Machine-learning estimates, not calculations

Calculations on the Ga_Mo-W_Mo pair in bulk 2H-MoS2 with ML-HSE06 (remark: shallow levels aren't counted) yield a -1/-2 level, VBM-referenced of 0.55 eV.